| Crystal | Symmetry | Theory | Phonon free energy at 200 K [meV per atom] |
|---|---|---|---|
| GeH<sub>11</sub>C<sub>20</sub>N<sub>4</sub>Cl | Pc, monoclinic | ML-r²SCAN+rVV10 | 187.0 |